Rough figures, taken from calculations and perturbed at random.

The migration barrier (in all three dimensions) for zinc diffusing interstitially in diamond-cubic Si (Fd$\bar{3}$m, no. 227, q = +2), according to approximate HSE06 hybrid DFT, is 0.11 eV.
The migration barrier (along [0 1 0]) obtained with approximate r2SCAN meta-GGA for the fluorine–vacancy pair moving on the oxygen sublattice in β-Ga$_2$O$_3$ (C2/m, no. 12, q = +3) (remark: The guest and the vacancy have formal charges of one sign, so they may repel, and be kept together only by the definition) is 1.42 eV.
The migration barrier (in all three dimensions) for vanadium diffusing interstitially in zinc-blende ZnTe (F$\bar{4}$3m, no. 216, q = 0, unpaired electrons: 3) (remark: The search reached its limit of time before it had tried every likely hop, so a lower path is likelier than usual; In r2SCAN, at the highest saddle, a mostly filled level lies 0.31 eV above the host's conduction edge, so with that method's gap the defect may not hold this charge there; If the spin changes on the way, to 5 unpaired electrons, the barrier in r2SCAN could be as low as 0.73 eV; If the spin changes on the way, to 5 unpaired electrons, the barrier in HSE06 could be as low as 0.82 eV), according to approximate HSE06 hybrid DFT, is 0.78 eV.
Approximate r2SCAN meta-GGA | arsenic diffusing interstitially in wurtzite AlN (P6$_3$mc, no. 186, q = -1) | migration barrier (in all three dimensions) | 1.74 eV
Within approximate r2SCAN meta-GGA, the migration barrier (in all three dimensions) for the beryllium–vacancy pair moving on the zinc sublattice in wurtzite ZnO (P6$_3$mc, no. 186, q = -2) comes to about 2.11 eV.
As for manganese diffusing interstitially in wurtzite AlN (P6$_3$mc, no. 186, q = +1) (remark: The lowest form's or the saddle's largest moves, in the smaller cell and then in HSE06, add up to over 0.8 Å, so HSE06's value is less sure; At the highest saddle the closed shell isn't the lowest electronic state; If the spin changes on the way, to 4 unpaired electrons, the barrier in r2SCAN could be as low as 0.92 eV; If the spin changes on the way, to 4 unpaired electrons, the barrier in HSE06 could be as low as 0.72 eV; If the spin changes on the way, to 2 unpaired electrons, the barrier in r2SCAN in the smaller cell could be as low as 1.69 eV), the migration barrier (within the (0 0 1) plane) with approximate r2SCAN meta-GGA comes out at 3.34 eV.
For the boron–vacancy pair moving on the silicon sublattice in 4H-SiC (P6$_3$mc, no. 186, q = -2, unpaired electrons: 3), the migration barrier (within the (0 0 1) plane) expected from approximate HSE06 hybrid DFT is about 3.6 eV.
This section concerns the tin–vacancy pair moving on the zinc sublattice in wurtzite ZnO (P6$_3$mc, no. 186, q = 0), whose migration barrier (within the (0 0 1) plane) in approximate HSE06 hybrid DFT is 1.44 eV.
Method: approximate r2SCAN meta-GGA; property: migration barrier (in all three dimensions); structure: the silicon–vacancy pair moving on the platinum sublattice in fcc Pt (Fm$\bar{3}$m, no. 225) (remark: The final single points moved r2SCAN's barrier by -0.10 eV, so it depends on the k-points, or on which electronic state a run finds); value: 0.03 eV.
For Cl migration by the vacancy mechanism in ZnSe (F-43m, zinc-blende, on Se's site, paired with a vacancy of Se, charge +1), approximate r2SCAN meta-GGA gives the migration barrier (in all three dimensions) as 2.03 eV.
Going by approximate r2SCAN meta-GGA, the migration barrier (in all three dimensions) for the indium–vacancy pair moving on the silver sublattice in fcc Ag (Fm$\bar{3}$m, no. 225) should be 0.4 eV.
Here the migration barrier (in all three dimensions) for In migration by the vacancy mechanism in Ni (Fm-3m, fcc, on Ni's site, paired with a vacancy of Ni) is given by approximate r2SCAN meta-GGA as 1.59 eV.
The predicted migration barrier (in all three dimensions) for Sb migration by the vacancy mechanism in C (Fd-3m, diamond-cubic, on C's site, paired with a vacancy of C, charge -1) (remark: r2SCAN's barrier changed by -0.91 eV from the smaller supercell to the larger, so it may not be converged in the cell's size), using approximate r2SCAN meta-GGA, is 10.07 eV.
